Q: What does ML-r2SCAN+rVV10 give for the Mo(100)/single-layer MoSe2 junction?
A: The unrelaxed work of separation is 2.01 J/m².

Task: estimate the ML-r2SCAN+rVV10 result for the NbSe2/single-layer PtS2 junction.
Answer: unrelaxed work of separation 0.31 J/m²

Q: What does ML-r2SCAN+rVV10 give for the TiN(100)/single-layer GaSe junction?
A: The unrelaxed work of separation is 0.59 J/m².

Q: What does ML-r2SCAN+rVV10 give for monolayer PdS2 on TiSe2?
A: The unrelaxed work of separation is 0.28 J/m².